Compound  Functional  Remark  Ideal work of separation (W$_{sep}$) [J m⁻²]
Cs$_2$S(100)/CuInSe$_2$(110)  ML-r2SCAN+rVV10  this method failed a lab check  0.49
Na(110)/GaAs(111)A, coincidence cell 2  ML-r2SCAN+rVV10  this method failed a lab check  1.07
Fm-3m Cu(100) on F-43m InSb(110)  ML-r2SCAN+rVV10  this method failed a lab check  1.65
R-3 BiI3(0001) on P-3m1 K2F(01-11)  ML-r2SCAN+rVV10  this method failed a lab check  0.51
NbTe$_2$(20$\bar{1}$)/Ti$_2$AlC(0001)  ML-r2SCAN+rVV10  this method failed a lab check  2.48
Cs$_2$TeCl$_6$(100)/Y$_2$MoO$_6$(100)  ML-r2SCAN+rVV10  this method failed a lab check  0.39
TaAs$_2$(100)/VFeSb(100)  ML-r2SCAN+rVV10  this method failed a lab check  2.61
LuMg(110)/hexagonal MoTe$_2$(0001)  ML-r2SCAN+rVV10  this method failed a lab check  0.97
NdSe(100)/trigonal La$_2$O$_3$(0001)  ML-r2SCAN+rVV10  this method failed a lab check  0.87
Cu$_3$Sn(001)/NiSb$_2$(010)  ML-r2SCAN+rVV10  this method failed a lab check  1.28
hexagonal NbN(10$\bar{1}$0)/rhombohedral InSe(0001)  ML-r2SCAN+rVV10  this method failed a lab check  0.30
tetragonal MoO$_2$(001)/MgWO$_4$(110)  ML-r2SCAN+rVV10  this method failed a lab check  1.48
Nd(0001)/Mo(110)  ML-r2SCAN+rVV10  this method failed a lab check  3.24
Na(110)/TiB$_2$(0001)  ML-r2SCAN+rVV10  this method failed a lab check  2.30
SrTl(111)/Sr$_4$As$_2$O(001)  ML-r2SCAN+rVV10  this method failed a lab check  0.91
Ho(0001)/YCo$_5$(10$\bar{1}$0), coincidence cell 2  ML-r2SCAN+rVV10  this method failed a lab check  3.75